Surrogate-model predictions

Crystal & Theory & Remark & Work of separation [J/m²] \\
\hline
cubic TaC (100) on an orthorhombic CrB (010) substrate & surrogate r2SCAN+rVV10 & - & 3.8 \\
cubic NiMnSb (100) on a cubic PbTe (100) substrate & surrogate r2SCAN+rVV10 & this method failed a lab check: work of separation & 1.5 \\